Approximate values: calculated results with some random noise added.

Approximate DFT (r2SCAN) puts the highest TS energy among impurity hops for Ag-vacancy-assisted migration of Ag-site Pd in Ag at about 1.30 eV.
For Cu-vacancy-assisted migration of Cu-site Au in Cu, approximate DFT (r2SCAN) gives the highest TS energy among impurity hops as about 0.74 eV.
System: F migration by the vacancy mechanism in HfO2 (P21/c, monoclinic, on O's site, paired with a vacancy of O, charge +1); functional: approximate hybrid DFT (HSE06); highest TS energy among impurity hops: 2.68 eV.
Estimated highest TS energy among impurity hops for N-vacancy-assisted migration of N-site As in WC-type TaN (approximate DFT (r2SCAN)): 4.29 eV.
With the approximate hybrid DFT (HSE06) functional, the highest TS energy among impurity hops for La migration by the vacancy mechanism in HfO2 (P21/c, monoclinic, on Hf's site, paired with a vacancy of Hf, charge -5) works out to 2.4 eV.
When S migration by the vacancy mechanism in Y3Al5O12 (Ia-3d, garnet, on O's site, paired with a vacancy of O, charge +2) is treated with approximate DFT (r2SCAN), the highest TS energy among impurity hops is about 0.81 eV.
Checked the approximate DFT (r2SCAN) highest TS energy among impurity hops for As-vacancy-assisted migration of As-site P in AlAs (q=-1) and got about 2.3 eV.
Method: approximate DFT (r2SCAN); property: highest TS energy among impurity hops; structure: Sb migration by the vacancy mechanism in Ge (Fd-3m, diamond-cubic, on Ge's site, paired with a vacancy of Ge, charge -2, unpaired electrons: 1) (remark: At the lowest form or the saddle a carrier is only weakly bound, and spreads over much of the supercell; The program warned of excitonic_instability at the lowest form or on the highest hop, so an electronic state may not be the lowest); value: 0.3 eV.
For a system consisting of Ni-vacancy-assisted migration of Ni-site vanadium in orthorhombic NiSi (remark: The search reached its limit of time before it had tried every likely hop, so a lower path is likelier than usual), the approximate DFT (r2SCAN) highest TS energy among impurity hops is 1.46 eV.
Result for Li migration by the vacancy mechanism in MgO (Fm-3m, rock-salt, on Mg's site, paired with a vacancy of Mg, charge -3) (remark: The guest and the vacancy have formal charges of one sign, so they may repel, and be kept together only by the definition), approximate DFT (r2SCAN) level, highest TS energy among impurity hops: about 0.36 eV.
Approximate DFT (r2SCAN) highest TS energy among impurity hops for Pt-vacancy-assisted migration of Pt-site Ag in Pt: about 0.62 eV.
The predicted highest TS energy among impurity hops for Zn-vacancy-assisted migration of Zn-site Cu in zinc blende ZnS (q=-3) (remark: The guest and the vacancy have formal charges of one sign, so they may repel, and be kept together only by the definition), using approximate DFT (r2SCAN), is 0.99 eV.
